Learned estimates of DFT results (not calculations):

Within ML-r2SCAN, intermetallic BaHgGa₄ in Cmcm is found to have an energy of the lowest-lying plasmon of 12 eV.

Zn2Ge in P4/nmm was studied in ML-r2SCAN, where its energy of the lowest-lying plasmon equals 14 eV.

Within ML-r2SCAN, Hf₁₆Zn₇InSi₃₂Pd₂₄ in P3m1 is found to have an energy of the lowest-lying plasmon of 18 eV.

Within ML-r2SCAN, Cr₆SbS₅ in C2/m is found to have an energy of the lowest-lying plasmon of 20 eV.

Within ML-r2SCAN, CaZn₆Ag₂Sb₁₂ (calcium zinc silver antimonide) in R3̄ is found to have an energy of the lowest-lying plasmon of 14 eV.

Within ML-r2SCAN, Zr₅Co₂Ge (zirconium cobalt germanide) in I4/mcm is found to have an energy of the lowest-lying plasmon of 17 eV.

LuBe13 in I4/m was studied in ML-r2SCAN, where its energy of the lowest-lying plasmon equals 18 eV.

Y₂Rh₄FeGe₃ (yttrium rhodium iron germanide) in P4̄m2 was studied in ML-r2SCAN, where its energy of the lowest-lying plasmon equals 17 eV.

Within ML-r2SCAN, CaMg2In5 in I4/mmm is found to have an energy of the lowest-lying plasmon of 11 eV.

Within ML-r2SCAN, intermetallic PdIr₃Ga in Cmcm is found to have an energy of the lowest-lying plasmon of 22 eV.

Within ML-r2SCAN, Ba8AuZn2 in C2/m is found to have an energy of the lowest-lying plasmon of 7 eV.

Within ML-r2SCAN, Ca₃La₃Ti₄Pd₂Au₁₂ in Cm is found to have an energy of the lowest-lying plasmon of 11 eV.